All results below come from a machine-learned surrogate that estimates what the named method would give; none is a calculation or measurement. Some random noise has been added.

The dopant segregation energy that estimated r2SCAN assigns to substitutional B on the Si site at the boundary between Si(110) and a film of HfGa3 (relaxed from COD 1522705) (remark: an idealized interface) is about -0.8 eV.
The predicted work of separation for the Nb(110)/rock salt-type MgO(001) junction incorporating 5.7e14 atoms/cm² of S (remark: not checked against measurements), using estimated r2SCAN, is 0.3 J/m².
For the Cd_Ge substitutional defect in the first coordination shell of Co on a host lattice site in Ge (remark: all defects neutral), the defect-pair binding energy expected from estimated HSE06 is 0.0 eV.
[estimated r2SCAN] The segregation energy per atom (most stable interface position minus a position inside the semiconductor) for interstitial Ru at the Si(001) face beneath a layer of CuAl2 (remark: an idealized interface) is about -2.4 eV.
Next is the Mn-on-Ge substitution in the first coordination shell of a single C interstitial in Ge (remark: all defects neutral), where estimated HSE06 puts the defect-pair binding energy at 2.6 eV.
With exchange and correlation described by estimated HSE06, the defect-pair binding energy (all species neutral, positive for attraction) for a single Ru adatom and the Si_S substitutional defect side by side in monolayer WS2 is about 3.0 eV.
With exchange and correlation described by estimated HSE06, the binding energy (cost of moving the two defects far apart, all species neutral) for Zn on a host lattice site as a nearest neighbour of C substituting for Ge in Ge (Fd-3m) is 0.1 eV.
